Neural-network predictions for real and hypothetical materials (not calculations):

ML-r²SCAN+rVV10 shifted to the HSE06 gap predicts that KSrAsS2O2 (R-3m) has an E_onset (direct absorption, α = 1/μm) of 4.46 eV.
ML-r²SCAN+rVV10 shifted to the HSE06 gap gives monoclinic Cs₃Ga₂P₃ (P2₁/m, #11) an E_onset (direct absorption, α = 1/μm) of 2.20 eV.